ML estimates:

ML-r2SCAN+U and HSE06 gives triclinic Ba$_2$Ga$_2$O$_7$ (space group No. 1) a largest longitudinal e of 0.69 C/m².
ML-r2SCAN+U predicts that tetragonal Mn$_2$MoO$_5$ (space group No. 139) has a predicted gap slope with log volume of 4.82 eV.
ML-r2SCAN gives YMn2Ir12Pd (space group P42/mcm) an absorption of a small sphere in water (700 to 1350 nm) of 2.46 μm²/μm³.
ML-r2SCAN+U predicts that orthorhombic Li$_4$Co$_3$CrO$_8$ (space group No. 72) has a hole density of states mass of 8.5 m_e.